Predictions of a model fitted to DFT.

When Se6H12O14P2Zn (P-1, #2) is calculated with ML-r2SCAN+rVV10, the electron effective mass is 2.5 m₀.